Values estimated by a neural network for possibly hypothetical materials (not first-principles results):

Nb(110) on Ga2O3(0001) (corundum structure); ML-r2SCAN+rVV10 (remark: this method failed a lab check); work of separation: 2.16 J/m²
intermetallic SrZn3Sn3 in R-3m, No. 166; ML-r²SCAN; plasma frequency: 3.79 eV
amorphous Ge83Te17 oxide; ML-r2SCAN+rVV10 (remark: a learned potential made the glass); formation energy: -1.61 eV/atom
Sr3Ga2As4 in C2/c, (10-1) surface; ML-r²SCAN; adsorption energy of O by r2SCAN: 0.05 eV
H32C25N2O7 in P-1; ML-HSE; predicted band gap: 3.50 eV
Zr4AlC2S in P-6m2, No. 187; ML-r²SCAN; bulk modulus: 149 GPa
gold vanadium fluoride Au3V2F18 in P21/c, No. 14; ML-r2SCAN+rVV10 and HSE06; electronic permittivity: 2.87
Y3Si2Ge2As2S8 in P2/m, No. 10; ML-r²SCAN; shear modulus: 16.7 GPa
Hf3Ga on amorphous ZrO2 with 7 O/nm² between them; ML-r²SCAN (remark: a learned potential made the glass); unrelaxed work of separation: 3.69 J/m²
indium gallium telluride InGaTe3 in Cc, No. 9, Te on the In site; ML-DD-RSH-CAM (remark: further charges may be stable); transition level above valence band (+1/0): 0.34 eV
Gd8Ti7Al8Se24O10 in C2/m, No. 12; ML-r²SCAN; predicted band gap: 0.19 eV
BaSrGeS4 in P4/nmm, No. 129; ML-r2SCAN+rVV10; mean electron mass: 0.51 electron masses
intermetallic Cs2Rb3Tl2Cu3 in P4/mmm, No. 123; ML-r2SCAN+rVV10; predicted band gap: 0.00 eV
CuSO4 in Pnma; ML-r2SCAN and HSE06; static permittivity: 7.7
yttrium scandium germanide YScGe2 in Amm2, No. 38; ML-r2SCAN+rVV10; bulk modulus: 93 GPa
indium phosphide/In0.5Al0.1875Ga0.3125As0.5625P0.4375 interface on a (110) In0.0625Al0.9375As substrate; ML-HSE06 + spin-orbit coupling (remark: this method failed a lab check); hole barrier from the first layer into the second: -0.08 eV